Estimated by a model fitted to DFT

With surrogate r2SCAN, we obtain for vacancy-assisted W on Si sites (with V_Si) in charge state 0 in 3C-SiC a rate-limiting migration barrier of 4.99 eV.
With ML-HSE06, we obtain for N on O's site next to W on Zr's site in monoclinic ZrO2 (P21/c) (remark: shallow levels aren't counted) a thermodynamic -1/-2 level above the valence band of 5.07 eV.
With estimated HSE06, we obtain for a single Cl atom replacing As and Sn on the Ga sublattice side by side in zinc-blende GaAs (remark: shallow levels aren't counted) a ε(+2/+1) referenced to the valence band edge of 0.31 eV.
Calculations on a single La atom replacing Hf and the W_Hf substitutional defect side by side in ferroelectric orthorhombic HfO2 with ML-predicted HSE06 yield a complex binding energy for total charge 0 of 0.4 eV.